compound  symmetry  system  theory  remark  result
rhombohedral CrPaO$_4$  R$\bar{3}$m, No. 166  -  ML-DFT-r2SCAN  -  r2SCAN-calculated ε$_{inf}$ 6.3
(111)-oriented tetragonal NaIn$_3$P$_2$Se$_2$ surface  P$\bar{4}$m2, No. 115  from the bulk band edges  ML-r2SCAN+rVV10  -  VBM depth below vacuum 5.3 eV
a-(SiO$_2$)$_{0.87}$(BaO)$_{0.13}$  -  -  ML-DFT-r2SCAN  a learned potential made the glass  total dielectric constant (electronic + ionic) 5.5
tetragonal Ba$_2$ZrS$_4$ (001) covered by cubic silicon (111)  -  -  ML-r2SCAN+rVV10 with HSE06 band edges  -  valence band offset (Si relative to Ba$_2$ZrS$_4$) 1.7 eV